Learned estimates of DFT results for known or invented materials:

* amorphous Si₀.₇₉Al₀.₁₄B₀.₀₇OxNy (N/(N+O) = 0.17): ML-r²SCAN with HSE06's shift (remark: a learned potential made the glass; this method failed a lab check) estimated band gap energy by the Tauc method 6.04 eV
* titanium gallium carbide TiGa₄C₄ (space group Pnna), temperature: 300: ML-r2SCAN meta-GGA lattice contribution to the thermal conductivity at 300 K (directional average, single isotope per element, r2SCAN + BTE) 7.4 W/(m K)
* Na6GaBiS12 (space group P-1), (10-1) surface, from the bulk band edges: ML-r²SCAN+rVV10 IP 4.91 eV
* amorphous SiO2/HfO2 with an oxide layer of 50% Cs and 50% La: ML-r2SCAN meta-GGA (remark: a learned potential made the glass; this method failed a lab check; the HfO2 is largely crystalline) ΔVT -1.346 V
* lanthanum cobalt boride LaCoB₄ (space group Cmmm): ML-HSE06 hybrid DFT estimated bandgap 0.00 eV
* Nb-Pd-Zn compound NbPdZn₂ (space group C2/m), (001) surface: ML-RPBE RPBE adsorption energy of CO -0.57 eV
* LiRhAl2 (space group Cmme): ML-r2SCAN meta-GGA estimated bandgap 0.00 eV
* amorphous Hf₀.₇₂Al₀.₂₈OxNy (N/(N+O) = 0.11): ML-r²SCAN+rVV10 (remark: a learned potential made the glass) density 8.25 g/cm³
* CuSbTeSe (space group Pnma): ML-HSE06+D3 estimated bandgap 1.04 eV
* LaAs2P3 (space group P21/m): ML-HSE06 hybrid DFT estimated bandgap 0.00 eV
* Pt (space group Fm-3m), dilute Zn solute: ML-r2SCAN meta-GGA solution enthalpy referenced to the pure solute element -1.56 eV
* La2MnSi2Sb2Pd3 (space group F-43m): ML-r2SCAN meta-GGA estimated bandgap 0.00 eV
* lanthanum palladium germanide La₄PdGe (space group Pmmn): ML-r2SCAN meta-GGA plasma frequency 2.14 eV
* Ra₃MgTaNbO₉ (space group P3m1): ML-r2SCAN meta-GGA effective mass of electrons 1.20 m_e
* Y-Pd-Au compound YPd₆Au₆ (space group Immm), (110) surface: ML-r2SCAN meta-GGA E_surf 1.25 J m⁻²
* Ru dissolved in Rh at 850 K: ML-r2SCAN meta-GGA free energy of solute segregation to grain boundaries -0.10 eV